ML estimates for possibly hypothetical materials (not simulated directly).

[ML-r2SCAN+rVV10] monolayer ZrS2 on Co(10-10): unrelaxed work of separation = 1.79 J/m²
[ML-r2SCAN+rVV10] ML MoSSe (Se side down) supported on molybdenum (110): unrelaxed work of separation = 1.60 J/m²
[ML-r2SCAN+rVV10] ML molybdenum disulfide supported on palladium ditelluride: unrelaxed work of separation = 0.28 J/m²
[ML-r2SCAN+rVV10] monolayer ZrS3 on VN(100): unrelaxed work of separation = 0.71 J/m²